Machine-learning estimates, not calculations

Ca(111) in contact with fluorite-type BaF2(111); surrogate r2SCAN+rVV10 (remark: this method failed a lab check: a work of adhesion's change between two substrates); work of separation W_sep 0.5 J m⁻²